Task: estimate the ML-HSE06 + spin-orbit coupling result for In₀.₆₂₅Al₀.₁₈₇₅Ga₀.₁₈₇₅As/In₀.₇₅Ga₀.₂₅As on a (001) InP substrate (remark: this method failed a lab check).
Answer: hole barrier from the first layer into the second -0.14 eV

Task: estimate the ML-HSE06 + spin-orbit coupling result for In0.6875Al0.3125As0.6875Sb0.3125/In0.625Ga0.375As0.5Sb0.5 on GaSb(001) (remark: this method failed a lab check).
Answer: hole barrier from the first layer into the second -0.23 eV

Q: What does ML-HSE06 + spin-orbit coupling give for GaSb/Cd0.375Mg0.625Te on GaSb(110) (remark: this method failed a lab check)?
A: The hole barrier from the first layer into the second is 1.04 eV.

Task: estimate the ML-HSE06 + spin-orbit coupling result for In₀.₀₆₂₅Al₀.₆₂₅Ga₀.₃₁₂₅Sb/AlAs₀.₉₃₇₅P₀.₀₆₂₅ on a (001) GaSb substrate (remark: this method failed a lab check).
Answer: hole barrier from the first layer into the second 0.61 eV

Task: estimate the ML-HSE06 + spin-orbit coupling result for AlAs0.9375Sb0.0625/InAs0.8125P0.1875 on In0.25Al0.75As(001) (remark: this method failed a lab check).
Answer: hole barrier from the first layer into the second -0.52 eV

Q: What does ML-HSE06 + spin-orbit coupling give for GaAs/Al₀.₄₃₇₅Ga₀.₅₆₂₅As on a (001) AlAs₀.₅₆₂₅P₀.₄₃₇₅ substrate (remark: this method failed a lab check)?
A: The hole barrier from the first layer into the second is 0.26 eV.

Task: estimate the ML-HSE06 + spin-orbit coupling result for Si₀.₅Ge₀.₅/Si₀.₉₆₈₇₅Sn₀.₀₃₁₂₅ on a (001) Si substrate (remark: this method failed a lab check).
Answer: hole barrier from the first layer into the second 0.39 eV

Task: estimate the ML-HSE06 + spin-orbit coupling result for In₀.₀₆₂₅Ga₀.₉₃₇₅Sb/In₀.₃₁₂₅Al₀.₃₇₅Ga₀.₃₁₂₅Sb on a (110) In₀.₃₇₅Al₀.₆₂₅Sb substrate (remark: this method failed a lab check).
Answer: hole barrier from the first layer into the second 0.22 eV

Task: estimate the ML-HSE06 + spin-orbit coupling result for In0.4375Ga0.5625As0.0625P0.9375/GaP0.875Sb0.125 on GaAs(001) (remark: this method failed a lab check).
Answer: hole barrier from the first layer into the second -0.35 eV

Q: What does ML-HSE06 + spin-orbit coupling give for InAs0.0625P0.9375/Al0.5Ga0.5As0.8125Sb0.1875 on GaAs0.125Sb0.875(001) (remark: this method failed a lab check)?
A: The hole barrier from the first layer into the second is -0.42 eV.

Q: What does ML-HSE06 + spin-orbit coupling give for In₀.₈₁₂₅Al₀.₁₂₅Ga₀.₀₆₂₅As/In₀.₁₂₅Al₀.₈₇₅As₀.₁₂₅Sb₀.₈₇₅ on a (001) GaSb substrate (remark: this method failed a lab check)?
A: The hole barrier from the first layer into the second is -0.21 eV.

Task: estimate the ML-HSE06 + spin-orbit coupling result for Si0.59375Ge0.40625/Al0.9375Ga0.0625As on InP(001) (remark: this method failed a lab check).
Answer: hole barrier from the first layer into the second 0.67 eV

Task: estimate the ML-HSE06 + spin-orbit coupling result for In₀.₁₂₅Al₀.₈₇₅As/InP on a (001) InP substrate (remark: this method failed a lab check).
Answer: hole barrier from the first layer into the second 0.12 eV

Task: estimate the ML-HSE06 + spin-orbit coupling result for In0.125Ga0.875As/In0.25Al0.75As0.5P0.5 on In0.125Ga0.875As(001) (remark: this method failed a lab check).
Answer: hole barrier from the first layer into the second 0.61 eV

Q: What does ML-HSE06 + spin-orbit coupling give for In0.5625Ga0.4375As0.5P0.5/In0.0625Al0.4375Ga0.5As0.375P0.625 on InP(001) (remark: this method failed a lab check)?
A: The hole barrier from the first layer into the second is 0.05 eV.

Q: What does ML-HSE06 + spin-orbit coupling give for In0.25Al0.75Sb/In0.0625Al0.5625Ga0.375Sb on In0.25Al0.75Sb(001) (remark: this method failed a lab check)?
A: The hole barrier from the first layer into the second is -0.14 eV.